Estimated by a model fitted to DFT

zinc fluoride (100) with a sodium (110) overlayer / ML-r²SCAN+rVV10 (remark: this method has passed no lab check, and failed one on pairs that react) / work of separation 1.13 J/m²
iridium oxide (100)/strontium selenide (100) interface / ML-r²SCAN+rVV10 (remark: this method failed a lab check: work of separation) / work of separation 0.99 J/m²
R-3m Sb(0001) on Pnnm Bi2O2S(110) / ML-r²SCAN+rVV10 (remark: this method failed a lab check: work of separation) / work of separation 0.29 J/m²
Ti$_{2}$AlC (0001)/scandium monogermanide (111) interface / ML-r²SCAN+rVV10 / work of separation 3.32 J/m²
zinc hexafluorostannate (01-12)/yttrium fluoride (010) interface / ML-r²SCAN+rVV10 / work of separation 0.59 J/m²
I4/mmm MoSi2(101) on P-1 Te3SeO8(001) / ML-r²SCAN+rVV10 (remark: this method failed a lab check: work of separation) / work of separation 0.61 J/m²
dizirconium silicide (101)/ruthenium aluminide (100) interface / ML-r²SCAN+rVV10 / work of separation 5.1 J/m²
I4/mmm WSi2(110) on P-6m2 MoC(10-11) / ML-r²SCAN+rVV10 / work of separation 4.29 J/m²
P63/mmc Ti(0001) on Pm-3m PdCu3(100) / ML-r²SCAN+rVV10 / work of separation 4.72 J/m²
YGa$_{2}$ (0001)/rubidium hexachloroplumbate (111) interface / ML-r²SCAN+rVV10 (remark: this method failed a lab check: work of separation) / work of separation 3.49 J/m²
barium hexafluorotitanate (11-20)/terbium vanadate (100) interface / ML-r²SCAN+rVV10 / work of separation 0.5 J/m²
P63/mmc Ti2AlC(0001) on Fm-3m Al(111) / ML-r²SCAN+rVV10 / work of separation 3.63 J/m²